Machine-learning estimates, not calculations

compound	case	theory	remark	result
wurtzite GaN	Ca on Ga's site next to Sc on Ga's site	surrogate HSE06	shallow levels aren't counted	thermodynamic +1/0 level above the valence band 0.07 eV
β-Ga2O3	complex of F at an interstitial site and an interstitial H atom at nearest-neighbour separation	ML-estimated HSE06	shallow levels aren't counted	thermodynamic charge transition level (+1/0) from the valence band 0.7 eV